Estimates for ideal, clean interfaces

Crystal; Functional; Remark; Ideal work of separation [J/m2]
Fm-3m NbN(100) on Pnma Sr2Ge(100); ML-predicted r2SCAN+rVV10; this method failed a lab check: work of separation; 0.8